GaPtSe (Pca21); ML-r2SCAN; reflectance (450 nm): 46.0 %
In10Zr4SiGe (R3); ML-r2SCAN; reflectance (450 nm): 60.4 %
SnMg2La6 (C2/m); ML-r2SCAN; reflectance (450 nm): 62.3 %
YGa2Al4 (Cmmm); ML-r2SCAN; reflectance (450 nm): 70.1 %
Al2ZnAuCa (P1); ML-r2SCAN; reflectance (450 nm): 54.9 %
CeRhC (P42/mmc); ML-r2SCAN; reflectance (450 nm): 46.0 %
LuCu4Al8 (I4/mmm); ML-r2SCAN; reflectance (450 nm): 67.7 %
Sn3Ni4NdKGe3 (P1); ML-r2SCAN; reflectance (450 nm): 49.1 %
CuCr3MnP4 (R3m); ML-r2SCAN; reflectance (450 nm): 44.7 %
Y2Au3Ga6 (P-62m); ML-r2SCAN; reflectance (450 nm): 55.6 %
Mn7Pr2P4 (Pmn21); ML-r2SCAN; reflectance (450 nm): 43.9 %
Nd4Sb3As (Cmmm); ML-r2SCAN; reflectance (450 nm): 37.2 %
InNiSr (Fm-3m); ML-r2SCAN; reflectance (450 nm): 48.3 %
GaPt2Au (P4/mmm); ML-r2SCAN; reflectance (450 nm): 59.0 %
Tl4SrSe5 (I4/m); ML-r2SCAN+rVV10; reflectance (450 nm): 35.9 %
Zr2Ge (Pnma); ML-r2SCAN; reflectance (450 nm): 46.9 %
In2PtIrBa (P4/nmm); ML-r2SCAN; reflectance (450 nm): 51.4 %
ScTi4MgN2 (P-6m2); ML-r2SCAN; reflectance (450 nm): 46.7 %
Mn2ZrB4 (P-4m2); ML-r2SCAN; reflectance (450 nm): 48.5 %
Hf2Pt (Pnma); ML-r2SCAN; reflectance (450 nm): 44.4 %
Zr4In2CN (P-3m1); ML-r2SCAN; reflectance (450 nm): 50.7 %
BiLa4Y (R3m); ML-r2SCAN; reflectance (450 nm): 57.6 %
Zr4GeN2 (Cmcm); ML-r2SCAN; reflectance (450 nm): 46.1 %
MoZr3Ti4N8 (R-3m); ML-r2SCAN; reflectance (450 nm): 43.6 %
CoScCuV (F-43m); ML-r2SCAN; reflectance (450 nm): 47.2 %
Mg4ZrSc5 (C2/m); ML-r2SCAN; reflectance (450 nm): 54.4 %
Sn2Hf12Na3Sb3P14 (I4/m); ML-r2SCAN; reflectance (450 nm): 41.1 %
MnTeS2 (R-3m); ML-r2SCAN+U; reflectance (450 nm): 45.3 %
In3Cu4Mg (P-6m2); ML-r2SCAN; reflectance (450 nm): 73.0 %
Ga4Pd6Ra (P-6m2); ML-r2SCAN; reflectance (450 nm): 51.2 %
GaHfSi (Pnma); ML-r2SCAN; reflectance (450 nm): 52.0 %
Mg3Nb3Ti2 (Ibam); ML-r2SCAN; reflectance (450 nm): 58.1 %